Estimates, from a fitted model

# ML-estimated lattice constant c [nm]; ML-estimated isotropic shear modulus [GPa]; ML-estimated atomic volume [Å³/atom]; ML-estimated bulk modulus [GPa]
hexagonal AlLa3NiS7 (P63): 0.58, 28.9, 22.4, 61
tetragonal Ce3P (I-4): 0.67, 26.3, 27.3, 42
Ti0.858Al1.128Ge0.0002Ni0.0158 (P4/mmm): 0.72, 73, 16.24, 110
tetragonal BaFe2As1.5P0.5 (I4/mmm): 1.37, 44.2, 19.78, 72
BaNi2 (P6/mmm): 0.72, 17.9, 21.7, 54
trigonal HfZrAlN (P-3m1): 1.25, 105, 15.67, 170
hexagonal La0.93Y0.07Cu2 (P6/mmm): 0.476, 17.6, 20.6, 62
SrCdO2 (P3221): 0.79, 48.1, 15.06, 100
tetragonal MnHg(BrON)4 (I-4): 0.96, 6.9, 21.4, 14
tetragonal Lu0.26Nd0.74VO4 (I41/amd): 0.63, 46.5, 14.07, 120
tetragonal Rb2Y2Ti3O10 (I4/mmm): 1.87, 65, 13.25, 110
tetragonal HoMn2Ir2 (I4/mmm): 0.79, 67, 16.76, 160
rhombohedral Ge2Nb2Ru3 (R3m): 1.16, 102, 15.45, 220
tetragonal CdSbIO2 (I4/mmm): 1.30, 20.1, 20.7, 42